Estimates from a network trained on simulations for real and hypothetical materials.

Calculations on intermetallic Th3Ni3Bi4 [No. 220] with ML-HSEsol (remark: without LO-TO splitting) yield an ω_max(Γ) of 183 cm-1. With ML-r²SCAN with HSE06's shift, we obtain for 72Al2O3·16Ta2O5·12Nb2O5 glass (remark: a learned potential made the glass; this method failed a lab check) an estimated Tauc optical gap of 4.54 eV. Calculations on intermetallic MnRh3Zn4 [No. 61] with ML-r²SCAN yield a B0 of 164 GPa. Calculations on alpha-pentalithium aluminate with ML-r²SCAN yield a static εr of 6.8. Calculations on Mn solute in Ag at 550 K with ML-r²SCAN yield a free energy of solute segregation to grain boundaries of -0.01 eV. Calculations on Ca2MnNi3Ti4 [P-4m2] with ML-r²SCAN yield an estimated electronic band gap of 0.00 eV. With ML-HSE06 + spin-orbit coupling, we obtain for the ZnS0.25Se0.375Te0.375/Hg0.3125Cd0.25Mg0.4375S0.75Se0.25 interface on InP(001) (remark: this method failed a lab check) a band offset VBM(ZnS0.25Se0.375Te0.375) − VBM(Hg0.3125Cd0.25Mg0.4375S0.75Se0.25) of 0.91 eV. With ML-HSE06 + spin-orbit coupling, we obtain for the AlP/In0.25Al0.75As0.375Sb0.625 interface on Al0.4375Ga0.5625As(001) (remark: this method failed a lab check) a band offset VBM(AlP) − VBM(In0.25Al0.75As0.375Sb0.625) of -1.46 eV. With ML-r²SCAN+rVV10 with HSE06 band edges, we obtain for Bi(0001) on top of KCl(001) an n-type Schottky barrier height of 3.27 eV. Calculations on the (11-22) surface of Ni8MnO9 [P-31m] with ML-r²SCAN+U+rVV10 yield an ionization energy of 4.48 eV. With ML-r²SCAN+U on a learned potential's paths, we obtain for Li hopping between interstitial positions in Li14Mn2O9 (lithium manganese oxide) [No. 147] (ion charge: 1, path: the easiest) a migration barrier of 0.78 eV. Calculations on 51.1SiO2·37.8SrO·11.1Al2O3 glass with ML-r²SCAN (remark: a learned potential made the glass) yield an estimated band gap including tail states of 4.31 eV.